Output of a DFT surrogate for known or invented materials.

Crystal  Symmetry  Functional  Remark  Maximum zone-center phonon frequency (no LO-TO splitting) [cm⁻¹]
SeVO3  P21/c, no. 14  ML-r²SCAN+U  without LO-TO splitting  905
double perovskite strontium yttrium tantalate  -  ML-r2SCAN meta-GGA  without LO-TO splitting  804